Provenance: each value below was estimated by a machine-learned model emulating the named method, and none was calculated or measured. Some random noise has been added.

When the Au(111)/NiGe(011) (MnP type) boundary decorated with B at a dose of 1.2e15 cm^-2 (remark: not checked against measurements) is treated with surrogate DFT-r2SCAN, the relaxed work of separation (impurity left on the energetically preferred surface) is 1.21 J/m^2.
If surrogate r²SCAN+rVV10 is used for CoAl(110) bonded to TiO2(101) (rutile structure) with 7.0e14 S atoms per square centimetre in between (remark: this method failed a lab check: a work of adhesion's change between two substrates), the resulting relaxed separation energy per unit area is about 0.40 J/m^2.
Turning to F at an interstitial site where amorphous B0.9Hf0.1O1.55 meets Si(001) (remark: an idealized interface; a learned potential made the glass), the surrogate DFT-r2SCAN segregation energy (dopant energy at the best interface site minus that inside the semiconductor) amounts to -1.2 eV.
Based on surrogate r²SCAN+rVV10, the work of separation (relaxed separated slabs minus the joined interface, per unit area, with the impurity on its preferred side) for Cd(0001) in contact with NiGe(111) (MnP type) across an interface containing a sheet density of 4.9e14 C atoms per cm² (remark: this method has passed no lab check, and failed one on pairs that react) is estimated at 0.6 J/m^2.
In surrogate r²SCAN+rVV10, the work of separation (relaxed, with the impurity staying on whichever surface gives the lower energy) associated with C-terminated W2C(110) (ζ-Fe2N type) covered first with H at a dose of 1.1e15 cm^-2 and then with Mo(110) (remark: this method has passed no lab check, and failed one on pairs that react) is 2.8 J/m^2.
Note on the CrGe/Si(111) interface with P on the Si sublattice (remark: an idealized interface): best-site segregation energy (interface minus semiconductor interior) with surrogate DFT-r2SCAN is -1.01 eV.
With surrogate r²SCAN+rVV10, the relaxed work of separation (cost per unit area of detaching the film, with the impurity on the more favourable face) for the interface between Nb(110) and LiYF4(101) (scheelite type) containing 6.6 atoms of N per square nanometre (remark: this method failed a lab check: a work of adhesion's change between two substrates) is 0.9 J/m^2.
The surrogate DFT-HSE06 number for the binding energy of the complex (neutral pair from neutral constituents, positive = bound) of a complex of an interstitial Hf atom and an interstitial Nb atom in zinc blende SiGe (an ordered alloy) is 1.7 eV.
